Surrogate-model predictions for real and hypothetical materials (not first-principles results)

TiAg2Al5 (P4/mmm); ML-r2SCAN; cohesive energy with SOC 3.74 eV atom⁻¹
Ba5C5Al2 (C2/m); ML-r2SCAN; luminous transmittance T_lum for a 10 nm thin film 53.4 %
CaCoAs2O7 (P2_1/c); ML-r²SCAN+U shifted to the HSE06 gap; photon energy hν at the 10 per micron onset of direct absorption 5.86 eV
SrSn4Si2 (I4/mcm); ML-r2SCAN; lowest-energy plasmon 13.4 eV
La6Zn2Cu8Te3S3O9 (P2_1/c); ML-r2SCAN; predicted minimum direct band gap with spin-orbit coupling 1.28 eV
ZrSnS6 (Pm); ML-r²SCAN+rVV10; energy difference between the first and second conduction bands 0.42 eV
Ca3In2As4 (Pnnm); ML-r²SCAN+rVV10; frequency of the uppermost LO branch as q → 0 259 cm-1
Sr3Ga2As4 (Pnnm); ML-r²SCAN+rVV10; frequency of the uppermost LO branch as q → 0 255 cm-1
Sc5Pd2Rh5 (C2/m); ML-r2SCAN; ρ0λ along the best axis 15.7 ×10⁻¹⁶ Ω m²
Zr2Ga2Al (P4/mbm); ML-r2SCAN; ε2 at 1.5 eV excluding the intraband (Drude) term 24.2
Ti2B3As3W4O25 (P-1); ML-r2SCAN; phonon free energy at 200 K 73.8 meV atom⁻¹
Hf4AlBiS13 (P-1); ML-r²SCAN shifted to the HSE06 gap with spin–orbit coupling; RI at 589 nm 3.26
K2CN2 (dipotassium cyanamide) (I4/mmm); ML-r2SCAN; cohesion energy 4.37 eV atom⁻¹
C6H8BrN (Pnma); ML-r²SCAN+rVV10; hole density-of-states effective mass 8.0 m_0
MoCeNbF6 (P-31c); ML-r²SCAN+U shifted to the HSE06 gap; photon energy hν at the 1 per micron onset of direct absorption 2.44 eV
Rh2GaSi (P4/mmm); ML-r2SCAN; rms Fermi velocity ⟨v_F²⟩^(1/2) 7.21 ×10⁵ m/s
Al6ZnGa2Ni4Ir2 (P3m1); ML-r2SCAN; cohesive energy with SOC 4.53 eV atom⁻¹
rhombohedral cesium dichloroiodide (01-12) deposited on orthorhombic yttrium fluoride (010); ML-r²SCAN+rVV10 with HSE06 band edges; electron barrier from YF3 into CsICl2 -3.42 eV
La3Zr2Cu4Te6C (Pm-3m); ML-r2SCAN; reflectance at 650 nm 37.1 %
Zn2Rh2GeY (P4mm); ML-r2SCAN; ε2 at 3 eV excluding the intraband (Drude) term 11.4
Na2BeGe2O6 (Fdd2); ML-r²SCAN with spin–orbit coupling; r2SCAN+SOC band gap 4.38 eV
FrLu(BH4)4 (I4_1/a); ML-r2SCAN; mh* (∥ c) 9.0 m_0
MnAuSe2 (Ibam); ML-r²SCAN+rVV10; largest intraband plasma frequency 1.01 eV
Ni12Au7Al4 (C2/m); ML-r2SCAN; volume magnetization μ0M 0.095 T